Mg2CoIrP2 in Ibam, no. 72 by ML-r2SCAN -> log moment slope with log volume 1.9
CuMn2GeSe4 in I-42m by ML-r2SCAN -> vibrational free energy (1000 K) -459 meV/atom